# Predictions of a model fitted to DFT for materials that may not exist (not calculations)

ML-HSE06 hybrid DFT run on Ag2Be2Br12HfPd (P2_1/c, monoclinic) finished: predicted band gap = 2.25 eV
ML-r2SCAN meta-GGA run on CeNa6O12PdSe2 (P-1, triclinic) finished: static dielectric constant = 10.6
ML-HSE06 hybrid DFT run on Y2SeO6 (Pnnm), (101) surface, from the bulk band edges finished: ionization energy = 7.58 eV
ML-r2SCAN+rVV10 with HSE06 band edges run on Bi(0001) in contact with YF3(010) (β-YF3 type) finished: electron barrier = 3.72 eV
ML-r2SCAN+D3 run on amorphous Se0.42Ge0.31Ga0.2S0.07 (remark: a learned potential made the glass) finished: predicted gap without tail states = 1.62 eV
ML-r2SCAN+rVV10 run on Ti2AlN(0001) [P6_3/mmc]/Gd3NbO7(010) [Cmcm] (remark: this method failed a lab check) finished: work of separation = 1.85 J/m²
an ML model of the study of adsorption in HSE06 (starting from r2SCAN+rVV10's structures) run on AuS5SbTa (P4/nmm, tetragonal), (101) face finished: adsorption energy of CO by HSE06 = -0.40 eV
ML-r2SCAN+rVV10 with HSE06 band edges run on Sr2B2O5(100) [P2_1/c]/As2Se3(010) [P2_1/c] interface finished: valence offset (film less substrate) = -1.26 eV
ML-r2SCAN meta-GGA run on Zr (zirconium) (P6/mmm, hexagonal), isolated Cu solute atom finished: heat of solution from its element = 0.56 eV
ML-r2SCAN meta-GGA run on FeSr–a-HfO2 interface (remark: a learned potential made the glass) finished: unrelaxed work of separation = 2.37 J/m²
ML-r2SCAN+rVV10 with HSE06 band edges run on In(101) in contact with KBr(110) (rock salt type) finished: electron barrier = 2.18 eV
ML-r2SCAN+rVV10 run on amorphous Te0.45Se0.39Nb0.16 (remark: a learned potential made the glass) finished: formation energy = -0.20 eV/atom